Estimates, from a fitted model

# ML-estimated low-frequency dielectric constant; ML-estimated bandgap [eV]; ML-estimated total thermal conductivity [W/(m K)]; ML-estimated hardness [GPa]
SnMnSr3O6, 13.2 2.6 1.97 6.1
SrNaF3, 8.3 10.4 2.86 1.1
Sc0.8Ga0.2N, 37.6 1.9 6.7 18
PrSbSe6Sr2, 26.0 1.3 0.59 2.0
Ca3As2, 14.5 1.6 2.84 2.7
Ca4Y5Al3Te6S10, 13.0 2.4 1.26 2.9
Ba5P4O15, 11.0 7.2 2.64 3.9
TbZn2O5, 13.5 3.5 2.86 7.1
ZnRuNb2O8, 22.0 1.6 1.77 10
CaIF, 8.3 6.2 2.33 1.4
BaFO3, 9.8 1.9 1.24 2.2
Li6Sc3Cr2F21, 7.3 4.8 2.36 3.4
NbTiSmO6, 33.5 3.5 2.05 7.0
Li3TaB0.0167As0.0593O4.115, 15.9 4.8 2.14 5.5
Ba1.8Sr0.2HoNbRh0.018O6.04, 38.9 3.5 2.55 8
La2ScBiO6, 44.0 3.0 1.39 6.4